MgIr2 on Si(111) was studied in ML-r2SCAN with HSE06 band edges (remark: this method failed a lab check), where its Schottky barrier Φn equals 0.64 eV.

HfGa2/Ge(100) was studied in ML-r2SCAN with HSE06 band edges (remark: this method failed a lab check), where its Schottky barrier Φn equals 0.43 eV.

Within ML-r2SCAN with HSE06 band edges, CuAl2/ZnTe(001) (remark: this method failed a lab check) is found to have a Schottky barrier Φn of 1.00 eV.

Within ML-r2SCAN with HSE06 band edges, ScGa3/GaAs(100) (remark: this method failed a lab check) is found to have a Schottky barrier Φn of 0.35 eV.

YSn3/4H-SiC(0001) was studied in ML-r2SCAN with HSE06 band edges (remark: this method failed a lab check), where its Schottky barrier Φn equals 1.36 eV.

Within ML-r2SCAN with HSE06 band edges, AuCu3/InP(110) (remark: this method failed a lab check) is found to have a Schottky barrier Φn of 0.40 eV.

Within ML-r2SCAN with HSE06 band edges, BeAu/ZnO(0001) (remark: this method failed a lab check) is found to have a Schottky barrier Φn of -0.74 eV.

PdSn/H-terminated diamond(110) was studied in ML-r2SCAN with HSE06 band edges (remark: this method failed a lab check), where its Schottky barrier Φn equals 4.91 eV.